Values estimated by a neural network for known or invented materials (not simulated directly).

compound	space group	functional	remark	result
La₂Ge₂SbRu₃Au₄	P3̄m1	ML-DFT-r2SCAN	-	plasma frequency 3.39 eV
HfRh₃/β-Ga₂O₃(001) Schottky contact	-	ML-r²SCAN with HSE06 band edges	this method failed a lab check	electron barrier 0.24 eV